Estimates from a network trained on simulations for known or invented materials (not simulated directly):

TaVCo4 (F-43m, #216) / ML-r2SCAN / visible light transmission (VLT) through a 10 nm film: 16.6 %
Y8Tm21Te4As4P3 (Pm, #6) / ML-r2SCAN / visible light transmission (VLT) through a 10 nm film: 37.6 %